Machine-learning estimates, not calculations

orthorhombic Ag2BaSnSe4 (001) deposited on rhombohedral BaGeF6 (10-10); surrogate r2SCAN+rVV10; separation work: 0.48 J/m^2
orthorhombic Cu<sub>2</sub>GeTe<sub>3</sub>(010)/cubic RbBr(110) interface; surrogate r2SCAN+rVV10 (remark: this method failed a lab check: work of separation); separation work: 0.22 J/m^2
CsCl-type PrCd(100)/bcc V(100) interface; surrogate r2SCAN+rVV10; separation work: 2.84 J/m^2
NaCl-type LuN(100)/anti-Ruddlesden–Popper Ca<sub>4</sub>Bi<sub>2</sub>O(001) interface; surrogate r2SCAN+rVV10; separation work: 0.71 J/m^2
C15 LuIr<sub>2</sub>(100)/tetragonal WSi<sub>2</sub>(001) interface; surrogate r2SCAN+rVV10; separation work: 4.3 J/m^2
pyrochlore La<sub>2</sub>Zr<sub>2</sub>O<sub>7</sub>(110)/orthorhombic Bi<sub>2</sub>S<sub>3</sub>(100) interface; surrogate r2SCAN+rVV10; separation work: 0.61 J/m^2
tetragonal AgYTe<sub>2</sub>(001)/rhombohedral AlF<sub>3</sub>(01-12) interface; surrogate r2SCAN+rVV10; separation work: 0.92 J/m^2
cubic ZrB<sub>12</sub>(110)/pyrochlore Bi<sub>2</sub>Ir<sub>2</sub>O<sub>7</sub>(110) interface; surrogate r2SCAN+rVV10; separation work: 4.03 J/m^2
Fm-3m Ca(100) on R-3m PdCoO2(0001); surrogate r2SCAN+rVV10; separation work: 4.9 J/m^2
orthorhombic Co<sub>2</sub>Si(001)/tetragonal SrAu<sub>2</sub>O<sub>4</sub>(100) interface; surrogate r2SCAN+rVV10 (remark: this method failed a lab check: work of separation); separation work: 3.07 J/m^2
orthorhombic CrB(010)/monoclinic CaGa<sub>4</sub>O<sub>7</sub>(100) interface; surrogate r2SCAN+rVV10 (remark: this method failed a lab check: work of separation); separation work: 2.61 J/m^2
Sn(100)/CaO(110); surrogate r2SCAN+rVV10 (remark: this method failed a lab check: a work of adhesion's change between two substrates); ideal work of separation (W<sub>sep</sub>): 1.13 J/m^2
tetragonal FePt(101)/hexagonal MoN(10-10) interface; surrogate r2SCAN+rVV10; separation work: 2.9 J/m^2
Fm-3m NiSi2(111) on Fm-3m Au(111); surrogate r2SCAN+rVV10; separation work: 2.32 J/m^2
tetragonal Ni<sub>2</sub>B(110)/rhombohedral BaSiF<sub>6</sub>(11-20) interface; surrogate r2SCAN+rVV10 (remark: this method failed a lab check: work of separation); separation work: 0.52 J/m^2
Im-3m Ta(110) on I41md TaAs(103); surrogate r2SCAN+rVV10; separation work: 3.85 J/m^2
cubic Mo<sub>3</sub>Ge(100)/rhombohedral Ni<sub>3</sub>S<sub>2</sub>(10-11) interface; surrogate r2SCAN+rVV10; separation work: 2.86 J/m^2
tetragonal TaP(001)/hexagonal MoS<sub>2</sub>(0001) interface; surrogate r2SCAN+rVV10 (remark: this method failed a lab check: work of separation); separation work: 2.2 J/m^2
orthorhombic perovskite NaMgF<sub>3</sub>(010)/rhombohedral SmSI(0001) interface; surrogate r2SCAN+rVV10; separation work: 0.24 J/m^2
P6/mmm SrPd5(11-21) on P63/m Nb3S4(10-10); surrogate r2SCAN+rVV10; separation work: 2.02 J/m^2
K(110)/PdSi(011); surrogate r2SCAN+rVV10 (remark: this method has passed no lab check, and failed one on pairs that react); ideal work of separation (W<sub>sep</sub>): 1.39 J/m^2
cubic YZn(110)/hexagonal AlN(11-20) interface; surrogate r2SCAN+rVV10 (remark: this method failed a lab check: work of separation); separation work: 1.88 J/m^2
hexagonal NdGa<sub>2</sub>(10-12)/cubic BaSnO<sub>3</sub>(100) interface; surrogate r2SCAN+rVV10 (remark: this method failed a lab check: work of separation); separation work: 2.71 J/m^2
fcc Pd(111)/zinc-blende ZnTe(111)A interface; surrogate r2SCAN+rVV10 (remark: this method failed a lab check: work of separation); separation work: 1.78 J/m^2